Estimates, from a fitted model

Columns: ML-estimated formation enthalpy [eV/atom]; ML-estimated Debye temperature [K]
NdTaZn2O6 | -2.8 410
CeO6Zr2 | -3.7 490
Ce3Ga2 | -0.56 190
Mg3SmGe3SbP6 | -0.54 340
triclinic Ba2As2O7 (P-1, No. 2) | -2.4 300
AgNa3As2Se2S5 | -0.58 200
NdGd2 | -0.08 170
Pbca CuSn2 | -0.05 240